Learned estimates of DFT results for known or invented materials (not first-principles results):

According to ML-r2SCAN, Ac₂H₂SeS in P3̄m1 has a conduction-band effective mass of 0.45 mₑ.